Predictions of a model fitted to DFT for materials that may not exist

ML-r2SCAN+U predicts that Cr4Mn2O9 (P-3c1, no. 165) has an isochoric specific heat at 298 K of 0.589 J/(g K).